ML estimates for known or invented materials.

ML-r2SCAN predicts that the (120) facet of calcium aluminum fluoride CaAlF5 (P212121) (from the bulk band edges) has an ionization potential of 9.71 eV.